Machine-learning estimates, not calculations

Calculations on a complex of a gallium-for-indium substitution and a calcium-for-indium substitution in cubic indium oxide with estimated DFT-HSE06 (remark: shallow levels aren't counted) yield a transition level ε(0/1-) measured from the VBM of 0.9 eV.
With estimated DFT-HSE06, we obtain for Sn on Ge's site next to interstitial Cr in zinc-blende SiGe in F-43m (an ordered alloy) (remark: shallow levels aren't counted) a transition level ε(1+/0) measured from the VBM of 0.83 eV.
Calculations on a complex of a nitrogen interstitial defect and an iron interstitial defect in magnesium oxide with ML-predicted DFT-HSE06 (remark: shallow levels aren't counted) yield a transition level ε(1+/0) measured from the VBM of 3.59 eV.
Calculations on a complex of an aluminum-for-silicon substitution and a silver-for-silicon substitution in 4H-silicon carbide with ML-DFT-HSE06 (remark: shallow levels aren't counted) yield a transition level ε(3-/4-) measured from the VBM of 2.99 eV.